Calculated results with some random noise added

ZrSiO4 in I41/amd, platinum interstitial migration, zircon-type, +2 charge state
functional: approximate HSE06 hybrid DFT
E_mig along [0 0 1]: 1.45 eV

monoclinic HfO2 in P21/c, F_i–Al_Hf
functional: approximate HSE06 hybrid DFT
remark: Al_Hf–F_i can rearrange into a lower defect; F_i can rearrange into a lower defect
binding energy (Al_Hf^{-} + F_i^{-} → (Al_Hf–F_i)^{2-}, > 0 is attractive): -0.13 eV

wurtzite AlN in P63mc, Zr on Al's site next to Zr on Al's site
functional: approximate HSE06 hybrid DFT
binding energy (neutral defects, > 0 is attractive): 0.84 eV

hafnon (HfSiO4), Si_Hf
functional: approximate HSE06 hybrid DFT
(0/−) charge transition level below the CBM: 1.69 eV